Surrogate-model predictions

When the B2 TbMg(110)/orthorhombic HfSi(001) interface is calculated with ML-estimated r2SCAN+rVV10, the work per unit area to separate the interface into two free surfaces is 2.14 J/m^2.